compound; functional; grain-boundary segregation free energy ΔG_seg [eV]
La in Ru at 850 K; ML-DFT (r2SCAN); -1.58